Estimates, from a fitted model

# ML-estimated band gap [eV]; ML-estimated elastic modulus E [GPa]
Ba3GaN3 | 1.12, 66
Eu4Ga4SiSe12 | 1.99, 53
Sn4RuSe4 | 0.67, 60
CaNi2Br4 | 2.29, 31
BaZn2S4 | 3.03, 62
Mn0.08Ga0.92N | 2.94, 250
GeAlInO4 | 3.55, 120
Na3NbSe4 | 2.40, 21
K2S0.08Te0.92Br6 | 2.03, 18
Ge0.04Al0.96P | 2.37, 120
Zn4Ga5AgSe12 | 2.14, 64
Cs2Pr0.8Dy0.2O3 | 3.37, 48
ReNiMoO6 | 1.03, 180
EuIn2O4 | 2.22, 160
NdDyO3 | 5.18, 180
Br6Cs2FeNa | 1.75, 21
Ge0.3Se0.937Sn0.7Te0.059 | 0.80, 39
PbTe0.5Se0.35S0.144O0.006 | 0.32, 62
AgSn5Te8 | 0.36, 42
K2In2SnSe6 | 2.01, 26
ZrSiTe4 | 0.76, 44
OH3CCl3 | 5.56, 12
Na4Ge3B6O17 | 5.37, 120
Ba2TbNd0.01In0.99Se5 | 2.26, 57